Properties predicted by machine learning for possibly hypothetical materials (not simulated directly):

According to ML-DFT (r2SCAN), As1 Co1 Ni1 Pd1 S7 in P-1, #2 (remark: without LO-TO splitting) has a highest zone-center phonon of 402 cm-1.

At the ML-r2SCAN+rVV10 level, Sr2Se3 in P-1 (remark: without LO-TO splitting) shows a highest zone-center phonon of 206 cm-1.

According to ML-DFT (r2SCAN), Ag1 As4 Ga1 Si2 in P-1, #2 (remark: without LO-TO splitting) has a highest zone-center phonon of 407 cm-1.

At the ML-DFT (r2SCAN) level, V4TeSe8 in P63/mmc (remark: without LO-TO splitting) shows a highest zone-center phonon of 339 cm-1.

At the ML-r2SCAN+U level, Mn3 O8 Ta2 in I41/a, #88 (remark: without LO-TO splitting) shows a highest zone-center phonon of 852 cm-1.

According to ML-DFT (r2SCAN), Al1 Bi1 O3 in Pna21, #33 (remark: without LO-TO splitting) has a highest zone-center phonon of 787 cm-1.

According to ML-r2SCAN+rVV10, Ag2 Ba3 P4 Zn2 in P-3m1, #164 (remark: without LO-TO splitting) has a highest zone-center phonon of 275 cm-1.

According to ML-DFT (r2SCAN), Ca3AlHO4 in I4/mcm (remark: without LO-TO splitting) has a highest zone-center phonon of 1103 cm-1.